A fitted model's guesses.

Calculations on NiPd2Bi4 intermetallic (space group C2/m) with ML-r²SCAN yield a bulk over shear modulus of 2.87.

With ML-r²SCAN, we obtain for Hf2WN2 (space group C2/c) a bulk over shear modulus of 1.74.

With ML-r²SCAN+rVV10, we obtain for InAl4As5 (indium aluminum arsenide) (space group P4_2/m) a bulk over shear modulus of 1.93.

Calculations on Y2HfAs3 (yttrium hafnium arsenide) (space group P-3m1) with ML-r²SCAN yield a bulk over shear modulus of 1.49.

Calculations on Ta2Ti2Fe8Co2Ge4B (space group R3m) with ML-r²SCAN yield a bulk over shear modulus of 1.64.

With ML-r²SCAN+U, we obtain for ZnSO2 (space group P1) a bulk over shear modulus of 2.16.

Calculations on TiSiMoO6 (space group P-31c) with ML-r²SCAN+U yield a bulk over shear modulus of 2.04.

Calculations on GeW2O6 (space group C2/c) with ML-r²SCAN yield a bulk over shear modulus of 1.74.

With ML-r²SCAN, we obtain for Mg2Al3In2Ni11 (space group C2/m) a bulk over shear modulus of 2.32.

Calculations on Ti14NbRu (space group Cmmm) with ML-r²SCAN yield a bulk over shear modulus of 3.07.

Calculations on BaDy2NiO5 (barium dysprosium nickel oxide) (space group Immm) with ML-r²SCAN+U yield a bulk over shear modulus of 1.94.

With ML-r²SCAN, we obtain for CaIn11Ag3Sn6Pt3 (space group P2_1/m) a bulk over shear modulus of 3.30.

With ML-r²SCAN, we obtain for YZn3Ge (yttrium zinc germanide) (space group Cmcm) a bulk over shear modulus of 1.67.

With ML-r²SCAN, we obtain for Sr5Y10Se9F3 (space group I4/mcm) a bulk over shear modulus of 1.71.

With ML-r²SCAN+rVV10, we obtain for Li2CdSnS2O2 (space group P4/nmm) a bulk over shear modulus of 2.44.

Calculations on UGa3GeTeO12 (space group R3) with ML-r²SCAN+U yield a bulk over shear modulus of 2.20.